Q: What does ML-r²SCAN+rVV10 give for a (0001)-oriented Sn5Sc2S8 surface (P-3m1)?
A: The ionization potential is 5.47 eV.

Task: estimate the ML-r²SCAN+rVV10 with HSE06 band edges result for orthorhombic SrIn2O4 (001) on top of monoclinic Ba2TiO4 (10-1).
Answer: valence offset (film less substrate) 0.11 eV

Task: estimate the ML-r²SCAN result for an amorphous SiO2/HfO2 stack with an oxide layer whose cations are 50% neodymium and 50% strontium (remark: a learned potential made the glass; this method failed a lab check; the HfO2 is largely crystalline).
Answer: threshold shift -0.931 V

Task: estimate the ML-HSE06 result for VTeF3 (P21/c).
Answer: predicted band gap 0.78 eV

Q: What does ML-r²SCAN give for MgS3Si2 (P6/mmm)?
A: The shear modulus is 33.1 GPa.

Task: estimate the ML-r²SCAN with HSE06 band edges result for Ca on Y's site in YN (Fm-3m) (in the growth that favours it most) (remark: further charges may be stable).
Answer: formation energy with Fermi level in mid gap 0.74 eV

Q: What does ML-r²SCAN+rVV10 with HSE06 band edges give for monolayer GaTe on Os(0001) (remark: this method failed a lab check)?
A: The electron barrier is 0.74 eV.

Task: estimate the ML-r²SCAN result for AuPd38Zn3Al9 (P31).
Answer: formation energy -0.52 eV/atom

Task: estimate the ML-r²SCAN result for a (100)-oriented Mn4LaSr3O12 surface (Im-3m).
Answer: surface energy 1.36 J/m2

Task: estimate the ML-r²SCAN result for Rb2LiRhF6 (Aea2).
Answer: shear modulus 20.0 GPa

Task: estimate the ML-r²SCAN+rVV10 result for amorphous P56Pd36Si8 oxide (remark: a learned potential made the glass).
Answer: Young's modulus 56 GPa

Task: estimate the ML-r²SCAN+rVV10 with HSE06 band edges result for Pt3Sn (111) on rock salt-type KBr (110).
Answer: electron barrier 2.93 eV

Task: estimate the ML-HSE06 + spin-orbit coupling result for AlAs0.75Sb0.25/In0.75Al0.25As on GaSb(001) (remark: this method failed a lab check).
Answer: electron barrier from the first layer into the second -0.56 eV

Task: estimate the ML-r²SCAN+U result for CaMn2B2O6 (R3).
Answer: electron effective mass 0.52 m_e

Q: What does ML-r²SCAN+U+rVV10 and HSE06 give for NiZnF6 (P-1)?
A: The electronic permittivity is 3.30.

Task: estimate the ML-r²SCAN result for Cr2Sc2LaN6 (P63/m).
Answer: predicted band gap 0.00 eV

Q: What does ML-r²SCAN with HSE06 band edges give for a Hf_{Sc} center in cubic ScF3 (remark: further charges may be stable)?
A: The transition level above valence band (+1/0) is 7.66 eV.

Q: What does ML-r²SCAN give for the (010) surface of Mg2Ni2In (Immm)?
A: The work function is 4.09 eV.

Task: estimate the ML-r²SCAN with HSE06 band edges result for a Li_{Ra} center in Nb2RaCs2O7 (C2/m) (remark: further charges may be stable).
Answer: transition level above valence band (0/-1) 0.93 eV

Q: What does ML-r²SCAN+rVV10 with HSE06 band edges give for a film of tetragonal Ti5Te4 (110) on cubic MgAl2O4 (110) (remark: this method failed a lab check)?
A: The electron barrier is 2.57 eV.

Task: estimate the ML-r²SCAN result for largely disordered LuPt on amorphous Al2O3 with 7 O/nm² between them (remark: a learned potential made the glass; this method failed a lab check).
Answer: effective work function 4.02 eV

Task: estimate the ML-HSE06 result for Ni2Gd7TeSe (Fmmm).
Answer: predicted band gap 0.00 eV

Q: What does ML-r²SCAN+rVV10 give for Ga (010) on rutile-type MgF2 (100) (remark: this method failed a lab check)?
A: The work of separation is 0.23 J/m².

Q: What does ML-HSE06 + spin-orbit coupling give for the AlP1−xSbx (x = 0.9375)/InxAl1−xSb (x = 0.5) heterojunction on Si0.75Ge0.25(001) (remark: this method failed a lab check)?
A: The electron barrier from the first layer into the second is 0.02 eV.